K2RbCu12S9 in P4/mmm by ML-r2SCAN meta-GGA -> ρ(300 K) 90 μΩ cm